These calculated values have been blurred a little, so none is exact.

With the approximate r2SCAN+rVV10 with HSE06 band edges functional, the electron barrier for NbPd3 (112)/c-BN (110) (remark: this method failed a lab check: a barrier's change between two metals on one substrate) works out to about 2.57 eV.
The approximate HSE06 value of the top of the highest hop in which the guest moves for diffusion of C-site O via C vacancies in 3C-SiC (F-43m, no. 216, doubly positive) is about 2.1 eV.
Method: approximate r²SCAN; property: segregation energy (from the interior of GaSb); structure: C in place of Sb at the interface of InAs on GaSb(001) (1.33×10¹⁴ per cm²); value: -0.13 eV.
If you need the segregation energy from the bulk for B for Si in plane 1 (site 2, with 3 Hf and 3 Si as neighbours) at a contact of amorphous Hf0.50Si0.50 on Si, sample 3, approximate HSE06 + SOC gives about -1.13 eV.
The approximate dielectric-dependent hybrid + SOC hole barrier from the first layer into the second for KTaO3/LaAl0.5In0.5O3 on SrTiO3(001) is 0.10 eV.
What does approximate HSE06 give for the segregation energy (from the interior of In0.5Al0.5As) of substitutional N on the As site at the In0.5Al0.5As/In0.5Ga0.5As(001) interface (incorporated dose: 1.44x10^14 at/cm2)? -0.1 eV.
If you need the partition energy (inside In0.5Ga0.5P less inside GaAs) for the N-on-As or N-on-P substitutional defect at the interface of In0.5Ga0.5P on (001) GaAs (incorporated dose: 1.56x10^14 at/cm2), approximate r²SCAN gives about -0.3 eV.
With the approximate r²SCAN functional, the metastable transition level above valence band (-3/-4) for Si on Hf's site next to interstitial O in HfO2 (Pca21) (remark: some electrons of Si_Hf–O_i(-4) may be the host's own) works out to about 4.4 eV.
What does approximate HSE06 give for the transition level above valence band (-1/-2) of Cl on O's site next to Ge on Al's site in α-Al2O3 (R-3c)? about 7.6 eV.
Entry for a nearest-neighbor V_O–Sc_Mg pair in MgO (Fm-3m, no. 225): approximate r²SCAN transition level above valence band (+3/+2) = 1.14 eV.
The approximate r2SCAN+rVV10 value of the work of separation for SiC (111)B [F-43m]/Ca2Pt3O8 (0001) is 2.3 J/m².
The value we adopt for the approximate r²SCAN activation energy of diffusion of diffusion of Nb-site vanadium via Nb vacancies in bcc Nb (Im-3m, no. 229) is about 3.4 eV.
Method: approximate r2SCAN+rVV10 with HSE06 band edges; property: electron barrier from the lower sheet into the upper; structure: the 2D heterostructure Mo0.75W0.25S2/MoTeSe; value: about 0.2 eV.
System: a nearest-neighbor Ca_Al–C_Al pair in α-Al2O3; functional: approximate r²SCAN; transition level above valence band (-2/-3): about 5.53 eV.
Turning to the point defect V_Ga in zinc-blende GaSb, the approximate r²SCAN transition level above valence band (-2/-3) amounts to 0.42 eV.
Based on approximate HSE06, the metastable transition level below conduction band (+1/0) for Si on Zr's site next to interstitial H in monoclinic ZrO2 (P21/c) is estimated at about 0.17 eV.
[approximate HSE06] The metastable transition level above valence band (-1/-2) for a nearest-neighbor N_O–N_O pair in HfO2 (Pca21, no. 29) is 1.9 eV.
